Estimated by a model fitted to DFT

Calculations on Te on Ge's site next to interstitial K in diamond-cubic Ge (Fd-3m) with estimated HSE06 yield an association energy (Te(Ge)⁺² + K(i)⁺¹ -> (Te(Ge)-K(i))⁺³, energy cost of separating the pair) of -0.5 eV.